Surrogate-model predictions for possibly hypothetical materials (not simulated directly).

1. amorphous Co78Ir14Ta8: ML-DFT-r2SCAN (remark: a learned potential made the glass) density 11.78 g/cm^3
2. (Nb<sub>2</sub>O<sub>5</sub>)<sub>0.466</sub>(In<sub>2</sub>O<sub>3</sub>)<sub>0.259</sub>(TiO<sub>2</sub>)<sub>0.276</sub> glass: ML-r2SCAN+rVV10 (remark: a learned potential made the glass) density 5.05 g/cm^3
3. amorphous Ti41Si37Zr22 oxide: ML-r2SCAN+rVV10 (remark: a learned potential made the glass) density 3.54 g/cm^3
4. Ge<sub>12</sub>Si<sub>20</sub>As<sub>27</sub>Se<sub>41</sub> glass: ML-r2SCAN+rVV10 (remark: a learned potential made the glass) density 3.97 g/cm^3
5. (PbO)<sub>0.54</sub>(SrO)<sub>0.34</sub>(TeO<sub>2</sub>)<sub>0.07</sub>(ZrO<sub>2</sub>)<sub>0.05</sub> glass: ML-r2SCAN+rVV10 (remark: a learned potential made the glass) density 6.72 g/cm^3
6. Sn<sub>15</sub>Ge<sub>45</sub>P<sub>6</sub>Te<sub>34</sub> glass: ML-r2SCAN+rVV10 (remark: a learned potential made the glass) density 5.58 g/cm^3
7. Mg<sub>18</sub>Se<sub>82</sub> glass: ML-r2SCAN+rVV10 (remark: a learned potential made the glass) density 4.12 g/cm^3
8. (La<sub>2</sub>O<sub>3</sub>)<sub>0.449</sub>(TiO<sub>2</sub>)<sub>0.304</sub>(SiO<sub>2</sub>)<sub>0.145</sub>(ZrO<sub>2</sub>)<sub>0.101</sub> glass: ML-r2SCAN+rVV10 (remark: a learned potential made the glass) density 5.53 g/cm^3
9. amorphous Sn45Mg30Zr25 oxide: ML-r2SCAN+rVV10 (remark: a learned potential made the glass) density 5.50 g/cm^3
10. (B<sub>2</sub>O<sub>3</sub>)<sub>0.338</sub>(SiO<sub>2</sub>)<sub>0.521</sub>(Al<sub>2</sub>O<sub>3</sub>)<sub>0.07</sub>(CaO)<sub>0.07</sub> glass: ML-r2SCAN+rVV10 (remark: a learned potential made the glass) density 2.13 g/cm^3
11. (ZnO)<sub>0.625</sub>(PbO)<sub>0.26</sub>(Al<sub>2</sub>O<sub>3</sub>)<sub>0.042</sub>(WO<sub>3</sub>)<sub>0.073</sub> glass: ML-r2SCAN+rVV10 (remark: a learned potential made the glass) density 6.63 g/cm^3
12. Co<sub>55</sub>Ta<sub>22</sub>W<sub>14</sub>Zr<sub>9</sub> glass: ML-DFT-r2SCAN (remark: a learned potential made the glass) density 12.68 g/cm^3
13. (Ta<sub>2</sub>O<sub>5</sub>)<sub>0.51</sub>(Sc<sub>2</sub>O<sub>3</sub>)<sub>0.49</sub> glass: ML-r2SCAN+rVV10 (remark: a learned potential made the glass) density 6.40 g/cm^3
14. amorphous As38Bi38Se24: ML-r2SCAN+rVV10 (remark: a learned potential made the glass) density 6.47 g/cm^3
15. Fe<sub>66</sub>Nb<sub>21</sub>Co<sub>13</sub> glass: ML-DFT-r2SCAN (remark: a learned potential made the glass) density 8.14 g/cm^3
16. amorphous Si49S10Te41: ML-r2SCAN+rVV10 (remark: a learned potential made the glass) density 3.75 g/cm^3